Surrogate-model predictions

According to estimated HSE06, a complex of Fe at an Al site and a H atom at an interstitial site in wurtzite AlN (remark: shallow levels aren't counted) has a +1/0 level below the conduction band minimum of 3.62 eV.
According to ML-predicted HSE06 hybrid DFT, interstitial vanadium paired with interstitial O in β-trisilicon tetranitride (remark: shallow levels aren't counted) has a transition level ε(2+/1+) measured down from the CBM of 4.86 eV.
According to estimated HSE06, interstitial Co next to interstitial Na in diamond cubic Si (remark: shallow levels aren't counted) has a transition level below conduction band (+2/+1) of 0.43 eV.
According to surrogate HSE06, Hf on La's site next to Ta on La's site in rhombohedral LaAlO3 (remark: shallow levels aren't counted) has an energy of the -1/-2 transition below the conduction band bottom of 0.11 eV.
According to ML-HSE06, the Au_Si-Li_i complex in β-SiC (remark: shallow levels aren't counted) has a transition level below conduction band (+1/0) of 1.99 eV.
According to ML-predicted HSE06, the 1NN complex of the Hf monovacancy with Be at a site normally held by Hf in monoclinic HfO2 (remark: shallow levels aren't counted) has a -1/-2 transition level relative to the CBM (downward) of 3.97 eV.
At the ML-HSE06 level, S on O's site next to Si on In's site in c-In2O3 (remark: shallow levels aren't counted) shows a +5/+3 thermodynamic level below the CBM of 1.79 eV.
According to ML-estimated HSE06, a vacant hafnium site paired with a sodium atom at an interstitial site in hafnon, HfSiO4 (remark: shallow levels aren't counted) has a charge transition level (+1/-1) below the conduction band minimum of 6.01 eV.
According to surrogate HSE06, Ga on S's site next to interstitial O in bulk 2H-MoS2 (remark: shallow levels aren't counted) has a 0/-1 transition level relative to the CBM (downward) of 0.55 eV.
At the estimated HSE06 level, the Be interstitial paired with a single P atom replacing O at nearest-neighbour distance in orthorhombic Si2N2O (remark: shallow levels aren't counted) shows a transition level below conduction band (+1/-1) of 1.64 eV.
According to surrogate HSE06, a single C atom replacing O and the Cd_Ga substitutional defect on neighbouring sites in beta-Ga2O3 (remark: shallow levels aren't counted) has a +5/+3 thermodynamic level below the CBM of 2.57 eV.
At the estimated HSE06 level, silicon in place of one calcium atom next to a lithium interstitial in CaF2 [Fm-3m] (remark: shallow levels aren't counted) shows a transition level below conduction band (+1/-1) of 1.68 eV.
At the surrogate HSE06 level, C on the Se site paired with a Cu_i interstitial in zinc-blende ZnSe (remark: shallow levels aren't counted) shows a depth of the 0/-1 level below the CBM of 1.81 eV.
According to ML-estimated HSE06, the 1NN complex of the V_O defect with Sn at a site normally held by Si in α-quartz SiO2 [P3221] (remark: shallow levels aren't counted) has a ε(0/-1) measured down from the conduction band edge of 1.55 eV.
According to estimated HSE06, the Na_i defect and one Cd atom in place of a host Ga atom side by side in wurtzite GaN [P63mc] (remark: shallow levels aren't counted) has a depth of the +1/0 level below the CBM of 3.16 eV.
At the estimated HSE06 level, a complex of substitutional Zn on the Y site and C at an interstitial site at nearest-neighbour separation in bixbyite Y2O3 (remark: shallow levels aren't counted) shows a 0/-1 thermodynamic level below the CBM of 2.36 eV.
At the surrogate HSE06 level, the I_O substitutional defect and Cl on the O sublattice side by side in bixbyite Sc2O3 (remark: shallow levels aren't counted) shows a depth of the 0/-1 level below the CBM of 0.31 eV.
At the ML-predicted HSE06 level, an extra C atom between lattice sites adjacent to a single Be interstitial in HfZrO4 [Pc] (an ordered alloy) (remark: shallow levels aren't counted) shows a CBM-referenced depth of ε(-2/-4) of 0.08 eV.
According to ML-estimated HSE06, the first-neighbour pair formed by Fe occupying one Al site and Y at a site normally held by Al in corundum (Al2O3) (remark: shallow levels aren't counted) has a ε(0/-1) measured down from the conduction band edge of 3.91 eV.
According to surrogate HSE06, Na on Ge's site next to interstitial Cr in rutile GeO2 [P42/mnm] (remark: shallow levels aren't counted) has a transition level below conduction band (+1/0) of 2.45 eV.
At the ML-estimated HSE06 level, Si on N's site next to interstitial Cl in bulk hexagonal BN (remark: shallow levels aren't counted) shows a distance of the 0/-2 level below the conduction band of 0.6 eV.
At the ML-predicted HSE06 level, scandium on the tin site beside gallium on the tin site in α-SnO [P4/nmm] (remark: shallow levels aren't counted) shows a 0/-2 thermodynamic level below the CBM of 0.09 eV.
According to estimated HSE06, the first-neighbour pair formed by substitutional P on the O site and the Be-on-Zr substitution in monoclinic ZrO2 (remark: shallow levels aren't counted) has a E_C − ε(+7/+5) of 4.59 eV.
At the ML-HSE06 level, the Sn_Ga-Ti_Ga complex in zinc-blende GaAs [F-43m] (remark: shallow levels aren't counted) shows a depth of the +2/+1 level below the CBM of 0.94 eV.